At the ML-r²SCAN level, PaAl2C [Pmma] shows a shear modulus of 80 GPa.
At the ML-r²SCAN level, Ge4NiPt [P4/mmm] shows a shear modulus of 23.8 GPa.